Estimates from a network trained on simulations for known or invented materials (not simulated directly):

[ML-hybrid DFT (HSE06)] hexagonal Al6Zn2SrO12 (P-6) (remark: without LO-TO splitting): highest optical phonon frequency at Γ = 835 cm^-1
[ML-DFT (r2SCAN)] tetragonal Nb7BiB8O32 (I-42m) (remark: without LO-TO splitting): highest optical phonon frequency at Γ = 1063 cm^-1
[ML-DFT (r2SCAN)] tetragonal TiGe2N4 (I-42d) (remark: without LO-TO splitting): highest optical phonon frequency at Γ = 871 cm^-1
[ML-DFT (r2SCAN)] orthorhombic NiCsO2F (Ama2) (remark: without LO-TO splitting): highest optical phonon frequency at Γ = 797 cm^-1
[ML-DFT (r2SCAN)] tetragonal Sn2SrCa2O7 (I4/mmm) (remark: without LO-TO splitting): highest optical phonon frequency at Γ = 755 cm^-1
[ML-DFT (r2SCAN)] tetragonal Nb2La3As6 (I4/mmm) (remark: without LO-TO splitting): highest optical phonon frequency at Γ = 253 cm^-1
[ML-DFT (r2SCAN)] K2ZnZrSe3S (Pm) (remark: without LO-TO splitting): highest optical phonon frequency at Γ = 323 cm^-1
[ML-DFT (r2SCAN)] CuYS2 (P3m1) (remark: without LO-TO splitting): highest optical phonon frequency at Γ = 341 cm^-1